| compound | symmetry | case | theory | remark | result |
|---|---|---|---|---|---|
| Ba13Al4S8O11 | P21 | - | ML-HSE | - | predicted energy band gap 3.85 eV |
| bilayer HfZrS4 | - | - | ML-r²SCAN+rVV10 | this method failed a lab check | separation work 0.274 J/m^2 |
| NiZrO₃ | R3c, no. 161 | Vac(O) center | ML-HSE | further charges may be stable | (+1/0) defect level above the top of the valence band 3.11 eV |
| melt-quenched amorphous indium tin gallium zinc oxide (Sn/(In+Sn+Ga+Zn) = 0.23, Ga/(In+Sn+Ga+Zn) = 0.21, Zn/(In+Sn+Ga+Zn) = 0.05) | - | - | ML-r²SCAN+rVV10 | a learned potential made the glass | E 114 GPa |
| ordered Ge₃Se₂.₅S₂.₅ | P3m1, no. 156 | - | ML-r²SCAN | - | ΔHf -0.26 eV/atom |
| Y₂Zn₆FeNi₄Rh₅ | R3̄m, no. 166 | - | ML-r²SCAN | - | ΔHf -0.41 eV/atom |
| NbIr₃Ge₂ | P4mm, no. 99 | - | ML-r²SCAN | - | shear modulus 100 GPa |
| Ca₇SrTi₈O₂₄ | I4mm, no. 107 | migration of the O vacancy, ion charge: -2, path: the easiest | ML-r²SCAN on a learned potential's paths | - | migration energy ΔEm 0.61 eV |
| (0 1 0) Y₂PtSe surface | Cmcm, no. 63 | - | an ML model of the study of adsorption in HSE06 (starting from r²SCAN's structures) | - | DFT-HSE06 adsorption energy of atomic oxygen -0.59 eV |
| NbGa3Co2Sb2Te3 | P21/m | (10-2) surface | ML-r²SCAN+rVV10 | - | WF 4.62 eV |
| HfV3Se6 | P-1 | - | ML-r²SCAN | - | incompressibility 58 GPa |
| Ca₂P₂S₆ | P2₁/c, no. 14 | F(S) center, optimal growth conditions for forming the defect | ML-r²SCAN with HSE06 band edges | further charges may be stable | defect formation energy at mid-gap 1.40 eV |